orthorhombic Sb2Se3(100)/rhombohedral MgCN2(01-12), fit 2 / ML-r²SCAN+rVV10 (remark: this method failed a lab check) / work of separation 0.26 J/m^2
cubic Rb2Se(110)/tetragonal SnO2(110) / ML-r²SCAN+rVV10 (remark: this method failed a lab check) / work of separation 1.04 J/m^2
SiC(110) [F-43m]/tetragonal TaMoN(001) / ML-r²SCAN+rVV10 (remark: this method failed a lab check) / work of separation 2.71 J/m^2
rutile IrO2(100)/trigonal BaMg2Bi2(10-11) / ML-r²SCAN+rVV10 (remark: this method failed a lab check) / work of separation 2.07 J/m^2
tetragonal MoO2(100)/hexagonal WC(11-20) / ML-r²SCAN+rVV10 (remark: this method failed a lab check) / work of separation 2.96 J/m^2
cubic Mo3Ga(100)/tetragonal PbF4(001) / ML-r²SCAN+rVV10 (remark: this method failed a lab check) / work of separation 4.41 J/m^2
Fm-3m HfB12(100) on P4/nmm Ba2OTe(001) / ML-r²SCAN+rVV10 (remark: this method failed a lab check) / work of separation 0.87 J/m^2
orthorhombic VB(010)/α-Mg3Sb2(0001) / ML-r²SCAN+rVV10 (remark: this method failed a lab check) / work of separation 2.54 J/m^2
monoclinic BiSe2(10-1)/tetragonal SnO2(100) / ML-r²SCAN+rVV10 (remark: this method failed a lab check) / work of separation 0.61 J/m^2
Pnma Ca2Ge(100) on F-43m BeS(110) / ML-r²SCAN+rVV10 (remark: this method failed a lab check) / work of separation 0.63 J/m^2
F-43m BAs(110) on Pnma YF3(010) / ML-r²SCAN+rVV10 (remark: this method failed a lab check) / work of separation 0.32 J/m^2
stannite Cu2CdSnTe4(001)/defect chalcopyrite ZnAl2Se4(100) / ML-r²SCAN+rVV10 (remark: this method failed a lab check) / work of separation 0.23 J/m^2